Estimated by a model fitted to DFT

formula & method & remark & result \\
\hline
La$_{4}$Ti$_{3}$O$_{12}$(10$\bar{1}$4)/CaGe$_{2}$O$_{5}$(10$\bar{1}$) stack & ML-r2SCAN+rVV10 & - & ideal work of separation (W$_{sep}$) 1.29 J/m^2 \\
Y$_{3}$Ge$_{5}$(011)/ScSe(100) stack & ML-r2SCAN+rVV10 & - & ideal work of separation (W$_{sep}$) 1.09 J/m^2 \\
CdGeAs$_{2}$(110)/FeSi(100) stack & ML-r2SCAN+rVV10 & - & ideal work of separation (W$_{sep}$) 1.94 J/m^2 \\
film of Pd(111) on Sn-ended Zr$_{2}$SnC(0001) & ML-r2SCAN+rVV10 & this method has passed no lab check, and failed one on pairs that react & separation work 3.81 J/m^2 \\
I4/mcm Nb5Si3(110) on Pm-3m TiRu(110) & ML-r2SCAN+rVV10 & - & ideal work of separation (W$_{sep}$) 4.16 J/m^2 \\
Fm-3m LaMg3(110) on Fd-3m PrPt2(110) & ML-r2SCAN+rVV10 & - & ideal work of separation (W$_{sep}$) 2.92 J/m^2 \\
Pt(111)/tetragonal YSi$_{2}$(101) stack & ML-r2SCAN+rVV10 & - & ideal work of separation (W$_{sep}$) 4.22 J/m^2 \\
Fm-3m Pd(111) on Im-3m Mo(110) & ML-r2SCAN+rVV10 & - & ideal work of separation (W$_{sep}$) 5.11 J/m^2 \\
Gd$_{2}$BiO$_{2}$(001)/Mg(0001) stack & ML-r2SCAN+rVV10 & - & ideal work of separation (W$_{sep}$) 1.67 J/m^2 \\
TiO$_{2}$(101) (I4$_{1}$/amd)/KBrO$_{3}$(11$\bar{2}$0) stack & ML-r2SCAN+rVV10 & - & ideal work of separation (W$_{sep}$) 0.61 J/m^2 \\
Pd$_{7}$Se$_{2}$(10$\bar{1}$)/NaCl(100) stack & ML-r2SCAN+rVV10 & this method failed a lab check: work of separation & ideal work of separation (W$_{sep}$) 0.56 J/m^2 \\
Bi(0001) on Ta-ended TaN(10−11) (tungsten carbide structure) & ML-r2SCAN+rVV10 & this method has passed no lab check, and failed one on pairs that react & separation work 1.57 J/m^2 \\